Neural-network predictions for materials that may not exist (not simulated directly).

Task: estimate the ML-r²SCAN+rVV10 result for a-Ba-B-O-N (cation ratio Ba:B = 71:29, N/(N+O) = 0.5) (remark: a learned potential made the glass).
Answer: density 4.98 g/cm³

Q: What does ML-DD-RSH-CAM give for N on O's site in LaMgPO [I-4m2] (remark: further charges may be stable)?
A: The transition level above valence band (0/-1) is 0.26 eV.